{"formula": "ordered SnTe0.5S0.5", "sg": "P21/m", "xc": "ML-r2SCAN+rVV10", "remark": "without LO-TO splitting", "highest zone-center phonon [cm⁻¹]": 245}
{"formula": "C7Sc2Zr6", "sg": "Fm-3m", "case": "Sc_Zr + Zr_Sc antisite pair, charge: 0", "xc": "ML-r2SCAN", "energy to exchange two nearby atoms [eV]": 0.00}
{"formula": "Ta(110)/Y2BiO2(001) stack, coincidence cell 2", "xc": "ML-r2SCAN+rVV10", "remark": "this method failed a lab check", "work of separation [J/m²]": 3.03}
{"formula": "MnS6Ti2", "sg": "C2/m", "xc": "ML-r2SCAN+rVV10", "plasma frequency [eV]": 0.76}
{"formula": "amorphous Dy0.8Be0.2O1.4 on AlGaAs2", "xc": "ML-r2SCAN with hybrid band edges", "remark": "a learned potential made the glass; this method failed a lab check; 4f levels left out", "electron barrier [eV]": 1.27}
{"formula": "amorphous Pt82W18 oxynitride with 43% N", "xc": "ML-r2SCAN", "remark": "a learned potential made the glass", "static dielectric constant": 17.3}
{"formula": "Ca3NTe", "sg": "Pm-3m", "case": "(111)-oriented surface", "xc": "ML-PBEsol", "work function [eV]": 3.25}
{"formula": "K5BrCl4", "sg": "R-3m", "case": "(01-12) surface", "xc": "ML-r2SCAN+D4", "surface energy [J/m²]": 0.24}